Approximate values from a learned model.

## RbOCN (rubidium cyanate) in R-3c
ML-r2SCAN results
estimated band gap: 5.03 eV

## interface between crystalline Ru3Pt and a-HfO2, interfacial oxygen 4.5 nm⁻²
ML-r2SCAN results
remark: a learned potential made the glass; this method failed a lab check
effective work function: 5.37 eV

## Mn3Ni2Sn4Rh4 in R3m
ML-r2SCAN results
bulk modulus: 149 GPa

## Si(AsO4)2·2H2O in P21/c
ML-r2SCAN+rVV10 results
hole mass: 9.1 m_e

## Rh(111) on LaInO3(001) (orthorhombic perovskite structure)
ML-r2SCAN+rVV10 with HSE06 band edges results
electron barrier: 1.85 eV

## AlAsP (68.75% P)/Cd0.4375Mg0.5625S0.8125Se0.1875 on a (001) GaAs substrate
ML-HSE06+SOC results
remark: this method failed a lab check
hole barrier from the first layer into the second: 1.16 eV

## RbIr4InAl2Si in P4/nmm
ML-r2SCAN results
shear modulus: 39.0 GPa

## K3VTeS2O5 in P3, (13-40) surface
ML-r2SCAN results
surface energy: 0.24 J/m2

## Be3PtO2F6 in P2/m
ML-r2SCAN+rVV10 results
shear modulus: 35.8 GPa

## nickel/4H-SiC (000-1)
ML-r2SCAN with HSE06 band edges results
remark: this method failed a lab check
electron barrier: 1.30 eV

## NaTlH4 in P2_12_12_1
ML-r2SCAN+rVV10 results
estimated band gap: 2.98 eV

## Pt3In on β-Ga2O3(100)
ML-r2SCAN with HSE06 band edges results
remark: this method failed a lab check
electron barrier: 0.65 eV

## amorphous Ti0.88B0.08Sc0.04O0.776N0.776
ML-r2SCAN with HSE06's shift results
remark: a learned potential made the glass; this method failed a lab check
estimated Tauc gap: 2.91 eV

## orthorhombic magnesium tin nitride, Mn substitutional on Sn
ML-HSE06 results
remark: further charges may be stable
transition level above valence band (0/-1): 1.73 eV

## PbSe4 in P4/mcc
ML-r2SCAN+rVV10 results
bulk modulus: 36.6 GPa

## SmPt2Ge2 in P4/nmm
ML-r2SCAN results
phonon-limited resistivity at 300 K: 38.0 μΩ cm